Rough figures, taken from calculations and perturbed at random

Q: What does approximate DFT-HSE06 give for migration of the Ge_{Y}–V_{Y} pair in Y2O3 (yttrium oxide) in Ia-3 (bixbyite, charge state -2)?
A: The migration barrier for 3D percolation is 2.62 eV.

Q: What does approximate DFT-r2SCAN give for Br migration by the interstitial mechanism in SiGe in F-43m (ordered zinc-blende, charge -1)?
A: The migration barrier for 3D percolation is 1.17 eV.

Task: estimate the approximate DFT-r2SCAN result for hydrogen hopping between interstitial positions in Si3N4 (silicon nitride) in P63/m (β-phase, charge state +1).
Answer: migration barrier Em in the [0 0 1] direction 1.02 eV

Task: estimate the approximate DFT-r2SCAN result for migration of the Cd_{Ca}–V_{Ca} pair in CaF2 (calcium fluoride) in Fm-3m (fluorite-type, charge state -2).
Answer: migration barrier for 3D percolation 1.83 eV

Q: What does approximate DFT-HSE06 give for migration of the Y_{La}–V_{La} pair in La2O3 (lanthanum oxide) in P-3m1 (hexagonal, charge state -3)?
A: The migration barrier within the (0 0 1) plane is 1.74 eV.

Q: What does approximate DFT-r2SCAN give for cobalt hopping between interstitial positions in ZnS (zinc sulfide) in F-43m (zinc-blende, charge state +1, unpaired electrons: 2)?
A: The migration barrier for 3D percolation is 0.8 eV.

Q: What does approximate DFT-HSE06 give for hafnium hopping between interstitial positions in BeO (beryllium oxide) in P63mc (wurtzite, charge state +2)?
A: The migration barrier within the (0 0 1) plane is 1.91 eV.

Task: estimate the approximate DFT-r2SCAN result for gallium hopping between interstitial positions in Y3Al5O12 (YAG) in Ia-3d (garnet, charge state +1).
Answer: migration barrier for 3D percolation 0.87 eV